* Ca2Sc2InF13 in P-43m, at 300 K: ML-DFT (r2SCAN) median heat-carrier lifetime 1.15 ps
* hexagonal AgCoO2(0001) on cubic CsF(110), lattice match 3: ML-r²SCAN+rVV10 interfacial dipole 2.14 eV
* Mg3Cr2Si3O12 in Ia-3d, neutral O vacancy: ML-r²SCAN+U vacancy-induced change in total magnetic moment -0.001 μ_B
* Sr4SiAs4 in P-43n: ML-r²SCAN+rVV10 universal anisotropy factor AU 0.112
* RuPdPt4 intermetallic in P4/mmm: ML-DFT (r2SCAN) bulk modulus 263 GPa
* Mg8Ir2Bi intermetallic in Cm: ML-DFT (r2SCAN) negative ratio of transverse to axial strain 0.327
* Ga0.875In0.125As/MgS heterojunction, strained to GaAs (001): ML-HSE06 + spin-orbit coupling estimated Eg(In0.125Ga0.875As) 1.12 eV
* sodium nickel telluride Na6NiTe5 in C2/m: ML-r²SCAN+rVV10 binding energy per atom relative to free atoms (SOC included) 2.67 eV per atom
* indium zinc fluoride InZnF5 in C2/c: ML-r²SCAN shifted to the HSE06 gap ideal solar cell efficiency for a 0.5 μm thick absorber with direct absorption only 0.0 %
* strontium titanium zirconium oxide Sr2TiZrO6 in C2/m: ML-DFT (r2SCAN) linear pressure coefficient of Eg 19 meV/GPa
* Ga4CrTe7PS3 in P-1, at 300 K: ML-r²SCAN+rVV10 median mean free path (MFP) of heat-conducting phonons 38 nm
* Ba4Al5 intermetallic in P63/mmc: ML-DFT (r2SCAN) interband ε2 at 1 eV 27.8
* Ca3ZnGe5O14 in P321: ML-DFT (r2SCAN) IIR of the strongest band 2002 km/mol
* B2 PrMg(111) on bcc Ta(110): ML-r²SCAN+rVV10 work function of PrMg minus that of Ta -2.20 eV
* praseodymium zinc neptunium oxide PrZnNpO6 in P-31c: ML-r²SCAN+U CB1–CB2 separation within the CBM spin channel 0.00 eV
* TiMnRh6 intermetallic in P4/mmm: ML-DFT (r2SCAN) elastic modulus c33 346 GPa